Estimated by a model fitted to DFT

{"formula": "IrO₂ (110) (P4₂/mnm) on In (001) (I4/mmm)", "xc": "ML-predicted r2SCAN+rVV10", "work of separation [J/m²]": 2.53}
{"formula": "Cr₃C₂ (001) (Pnma) on HgIn (01-12) (R-3m)", "xc": "ML-predicted r2SCAN+rVV10", "work of separation [J/m²]": 2.46}
{"formula": "Ta₃AlC₂ (0001) (P6₃/mmc) on TaB₂ (0001) (P6/mmm)", "xc": "ML-predicted r2SCAN+rVV10", "work of separation [J/m²]": 6.61}
{"formula": "Cmcm ZrSi(001) on Pm-3m SrMg(111)", "xc": "ML-predicted r2SCAN+rVV10", "work of separation [J/m²]": 1.94}
{"formula": "NdPt₂ (111) (Fd-3m) on Cr (100) (Im-3m)", "xc": "ML-predicted r2SCAN+rVV10", "work of separation [J/m²]": 3.1}
{"formula": "YPt₃ (110) (Pm-3m) on TaP (001) (I4₁md)", "xc": "ML-predicted r2SCAN+rVV10", "work of separation [J/m²]": 5.07}
{"formula": "P63/mmc Ru2B3(10-11) on F-43m NbRuSb(100)", "xc": "ML-predicted r2SCAN+rVV10", "remark": "this method failed a lab check: work of separation", "work of separation [J/m²]": 3.19}
{"formula": "Zr (0001)/V-terminated V₃Si (001)", "xc": "ML-predicted r2SCAN+rVV10", "remark": "this method has passed no lab check, and failed one on pairs that react", "work of separation [J/m²]": 3.96}
{"formula": "AlAs (110) (F-43m) on RbLaSe₂ (10-14) (R-3m)", "xc": "ML-predicted r2SCAN+rVV10", "work of separation [J/m²]": 0.37}
{"formula": "PdSb₂ (111) (Pa-3) on Rb₂S (111) (Fm-3m)", "xc": "ML-predicted r2SCAN+rVV10", "remark": "this method failed a lab check: work of separation", "work of separation [J/m²]": 0.64}
{"formula": "YPt₂ (111) (Fd-3m) on GaS (0001) (P6₃/mmc)", "xc": "ML-predicted r2SCAN+rVV10", "remark": "this method failed a lab check: work of separation", "work of separation [J/m²]": 1.05}
{"formula": "Ta₃B₂ (100) (P4/mbm) on Ge (100) (Fd-3m)", "xc": "ML-predicted r2SCAN+rVV10", "remark": "this method failed a lab check: work of separation", "work of separation [J/m²]": 2.97}